Values estimated by a neural network for possibly hypothetical materials (not simulated directly)

Within ML-r2SCAN, quasi-harmonic to first order, SrCaFe4Co4B2 (P6/mmm) is found to have a mean linear thermal expansion coefficient at 300 K from r2SCAN of 11.5 10⁻⁶/K.
Ho<sub>2</sub>Ca<sub>2</sub>SbN<sub>5</sub>(100) surface (#36) (from the bulk band edges) was studied in ML-HSE06 (remark: 4f levels left out), where its ionization potential (IP) equals 3.93 eV.
Within ML-r2SCAN with HSE06's shift, amorphous Al–Si–Mg–O (18.7 at.% Al, 11.1 at.% Si, 9.9 at.% Mg and 60.2 at.% O) (remark: a learned potential made the glass; this method failed a lab check) is found to have a predicted E<sub>Tauc</sub> of 5.68 eV.
Ti<sub>6</sub>As<sub>3</sub>PS<sub>2</sub> (#146) was studied in ML-r2SCAN, where its electron-phonon resistivity at 300 K equals 50 μΩ cm.
Within ML-r2SCAN, Ni<sub>5</sub>YGe<sub>2</sub> (#71) is found to have a plasma energy ħω_p (r2SCAN) of 3.34 eV.
Ga<sub>2</sub>Mn<sub>3</sub>B<sub>3</sub>(100) surface (#115) was studied in ML-r2SCAN, where its work function equals 4.53 eV.
Within ML-r2SCAN, amorphous GeAsSbSe (atomic ratio Ge:As:Sb:Se = 25:12:15:48) (remark: a learned potential made the glass) is found to have a zero-frequency dielectric constant of 17.2.
Within ML-r2SCAN, PbCdO<sub>3</sub>(11-20) surface (#161) is found to have a surface energy per unit area of 1.09 J m-2.
A neutral O monovacancy (V<sub>O</sub>) in CdBe<sub>4</sub>O<sub>5</sub> (#156) (O-rich) was studied in ML-r2SCAN+rVV10, where its formation enthalpy equals 3.56 eV.
CdRb<sub>2</sub>I<sub>2</sub>Cl<sub>2</sub> (#139) was studied in ML-r2SCAN+rVV10, where its effective mass of a hole (m*<sub>h</sub>) equals 1.96 m₀.
Within ML-HSE06, rocksalt RaS is found to have a formation energy of -2.16 eV atom⁻¹.
Within ML-r2SCAN with HSE06 band edges, RhO2 on ZnO(000-1) (remark: this method failed a lab check) is found to have a barrier height Φ<sub>Bn</sub> of 1.52 eV.